{"compound": "amorphous Co85B8Cr7", "method": "ML-r2SCAN", "remark": "a learned potential made the glass", "energy of formation ΔEf [eV atom⁻¹]": 0.1}
{"compound": "amorphous Si79Ba21 oxynitride with 34% N", "method": "ML-r2SCAN+rVV10", "remark": "a learned potential made the glass", "energy of formation ΔEf [eV atom⁻¹]": -2.4}
{"compound": "amorphous Te60La25Ge15", "method": "ML-r2SCAN+rVV10", "remark": "a learned potential made the glass", "energy of formation ΔEf [eV atom⁻¹]": -0.8}
{"compound": "amorphous Si86Mg14 oxynitride with 52% N", "method": "ML-r2SCAN+rVV10", "remark": "a learned potential made the glass", "energy of formation ΔEf [eV atom⁻¹]": -1.9}
{"compound": "amorphous Ag52Se35As7Sb6", "method": "ML-r2SCAN+rVV10", "remark": "a learned potential made the glass", "energy of formation ΔEf [eV atom⁻¹]": 0.0}
{"compound": "amorphous Fe77B20W3", "method": "ML-r2SCAN", "remark": "a learned potential made the glass", "energy of formation ΔEf [eV atom⁻¹]": 0.1}
{"compound": "amorphous B43Al34H23 (density 2.204 g/cm³)", "method": "ML-r2SCAN+rVV10", "remark": "a learned potential made the glass", "energy of formation ΔEf [eV atom⁻¹]": 0.0}
{"compound": "amorphous Sn54Al31Mn15 oxide", "method": "ML-r2SCAN+rVV10", "remark": "a learned potential made the glass", "energy of formation ΔEf [eV atom⁻¹]": -2.2}
{"compound": "amorphous SnO2-Ga2O3-BaO (molar ratio 57.5:19.8:22.8)", "method": "ML-r2SCAN+rVV10", "remark": "a learned potential made the glass", "energy of formation ΔEf [eV atom⁻¹]": -2.0}
{"compound": "amorphous Se47Ge39As14", "method": "ML-r2SCAN+rVV10", "remark": "a learned potential made the glass", "energy of formation ΔEf [eV atom⁻¹]": -0.1}
{"compound": "amorphous Ta83Si17 oxide", "method": "ML-r2SCAN+rVV10", "remark": "a learned potential made the glass", "energy of formation ΔEf [eV atom⁻¹]": -3.0}
{"compound": "amorphous Se46As29Ge25", "method": "ML-r2SCAN+rVV10", "remark": "a learned potential made the glass", "energy of formation ΔEf [eV atom⁻¹]": -0.1}